ML-HSE predicts that ZnNiSiO$_{4}$ [Pnma] has an estimated VBM–CBM gap of 4.88 eV. ML-HSE gives ZnBi$_{2}$S$_{4}$ [I$\bar{4}$2d] an estimated VBM–CBM gap of 2.01 eV. ML-HSE gives pyrochlore Mn$_{2}$Sc$_{2}$O$_{7}$ an estimated VBM–CBM gap of 2.99 eV. ML-HSE predicts that Sr$_{6}$Ti$_{3}$Te$_{2}$O$_{18}$ [R$\bar{3}$m] has an estimated VBM–CBM gap of 4.10 eV. ML-HSE gives hexagonal CsCuCl$_{3}$ [P6$_{1}$22] an estimated VBM–CBM gap of 2.73 eV. ML-HSE gives C$_{16}$H$_{22}$N$_{2}$O$_{4}$S [P1] an estimated VBM–CBM gap of 4.48 eV. ML-HSE gives Ge3BiTe6 [P21/m] an estimated VBM–CBM gap of 0.00 eV. ML-HSE gives Zn$_{4}$Se$_{3}$Te [I$\bar{4}$2m] an estimated VBM–CBM gap of 2.20 eV. ML-HSE predicts that BaCoTaO$_{5}$ [C2/c] has an estimated VBM–CBM gap of 2.85 eV. ML-G0W0 with spin-orbit coupling predicts that Y$_{3}$Al$_{4}$InP$_{8}$ [P2$_{1}$/c] has an estimated VBM–CBM gap of 1.27 eV. an ML model of an optimally tuned hybrid with spin-orbit coupling gives KBeCl$_{2}$F [Pnma] an estimated VBM–CBM gap of 9.88 eV. ML-HSE gives Pb$_{15}$CaZr$_{16}$O$_{48}$ [Imm2] an estimated VBM–CBM gap of 3.85 eV. ML-DD-r2SCANH with spin-orbit coupling gives Rb$_{2}$CaI$_{3}$Br [I4/mmm] an estimated VBM–CBM gap of 6.22 eV. ML-HSE gives ZrNb$_{2}$B$_{4}$Te$_{6}$S$_{6}$ [Pmm2] an estimated VBM–CBM gap of 0.17 eV. ML-HSE predicts that LaPb2Br5 [I422] has an estimated VBM–CBM gap of 2.99 eV. ML-DD-r2SCANH with spin-orbit coupling gives Zr(HPO3)2 [P-3m1] an estimated VBM–CBM gap of 8.05 eV. ML-HSE predicts that RbAl$_{3}$In$_{5}$Ga [R$\bar{3}$] has an estimated VBM–CBM gap of 0.00 eV. ML-GW (G0W0@r2SCAN) gives Zn$_{2}$SnGeP$_{4}$ [I$\bar{4}$] an estimated VBM–CBM gap of 1.88 eV. ML-HSE predicts that LiLaTi$_{3}$O$_{8}$ [P4mm] has an estimated VBM–CBM gap of 3.72 eV. ML-HSE predicts that Tc$_{2}$O$_{7}$ [Cmc2$_{1}$] has an estimated VBM–CBM gap of 3.56 eV. ML-HSE gives LaHfTaO$_{6}$ [P312] an estimated VBM–CBM gap of 5.97 eV. ML-HSE predicts that SrLi$_{16}$Ca$_{7}$Si$_{8}$O$_{32}$ [P$\bar{1}$] has an estimated VBM–CBM gap of 6.69 eV. ML-G0W0 with spin-orbit coupling predicts that KCu$_{2}$PS$_{4}$ [Pmn2$_{1}$] has an estimated VBM–CBM gap of 2.70 eV. ML-HSE gives B$_{3}$O$_{3}$N [P$\bar{6}$] an estimated VBM–CBM gap of 6.34 eV. ML-HSE gives KSbTeO$_{6}$ [P$\bar{3}$1m] an estimated VBM–CBM gap of 4.66 eV. ML-HSE gives CsMo$_{6}$Te$_{7}$ [R$\bar{3}$] an estimated VBM–CBM gap of 0.00 eV. ML-DD-r2SCANH with spin-orbit coupling predicts that BeAlGaO$_{4}$ [P$\bar{1}$] has an estimated VBM–CBM gap of 7.95 eV. ML-HSE predicts that C36H34MgF2O6 [P-1] has an estimated VBM–CBM gap of 3.96 eV. ML-HSE gives PtS2O6F2 [P-3] an estimated VBM–CBM gap of 3.85 eV. ML-HSE predicts that Be$_{2}$Ga$_{2}$AlAs$_{3}$S$_{2}$ [R3m] has an estimated VBM–CBM gap of 1.89 eV. ML-HSE gives Ca$_{2}$AgCoN$_{2}$ [Pmmm] an estimated VBM–CBM gap of 0.42 eV. ML-HSE predicts that AgGaSbTe$_{3}$ [P3m1] has an estimated VBM–CBM gap of 0.00 eV.